Note: every value here is a machine-learned estimate of the named method's result; none was calculated or measured. Some random noise has been added.

The value we adopt for the ML-estimated r²SCAN minimum segregation energy (interface minus semiconductor interior, at the most favourable site) of the ZrSi2 (C49)/Ge(110) heterointerface hosting an interstitial H atom (remark: an idealized interface) is about -1.69 eV.
The ML-estimated HSE value of the association energy (positive if bound) for neutral pair from neutral constituents for antimony on the silicon site complexed with vanadium on the silicon site in zinc-blende Si0.5Ge0.5 (No. 216, ordered arrangement of the alloy atoms) is about 0.53 eV.
Applied to an extra Mn atom between lattice sites at the interface of Si(111) with an overlayer of Mo (remark: an idealized interface), ML-estimated r²SCAN gives the solute segregation energy (energy with the dopant at its preferred interface site less that with it in the semiconductor) as -1.3 eV.
In ML-estimated HSE, the binding energy (neutral defects, positive means attraction) associated with the Ca–Al complex (Ca(Si)–Al(i)) in 4H-SiC is 4.2 eV.
The ML-estimated r²SCAN value of the segregation energy (negative when the best interface site is more stable than a site inside the semiconductor) for interstitial W at the boundary between Si(111) and a film of Hf3Si2 (remark: an idealized interface) is -2.3 eV.
We consider the zirconium-tungsten pair (Zr(i)–W(i)) in tetragonal hafnium silicate (I41/amd, No. 141), for which the ML-estimated HSE association energy (neutral pair from neutral constituents, energy released on pairing) is 0.97 eV.
The dopant segregation energy (positive if the dopant prefers the semiconductor interior to every interface site) that ML-estimated r²SCAN assigns to a-Sc0.9Al0.1O1.5 on Si(001) with As on a host lattice site at the interface (remark: an idealized interface; a learned potential made the glass) is -0.5 eV.
We report the ML-estimated HSE interstitial trapping energy (energy before capture minus energy after, neutral charge states throughout) for an extra Al atom between lattice sites trapped by the vacancy-dopant cluster S3V in α-Ge as 3.4 eV.
The ML-estimated r²SCAN data give the impurity-modified work of separation for the interface between Cu(111) and B-ended ZrB2(0001) (aluminium diboride type) containing 3.3 O atoms per square nanometre (remark: not checked against measurements) as about 2.3 J/m2.
